Estimates for ideal, clean interfaces

FeAs2(101) [Pnnm] on BaZnOS(010) [Cmcm] / surrogate r2SCAN+rVV10 / work of separation per unit area 0.69 J/m^2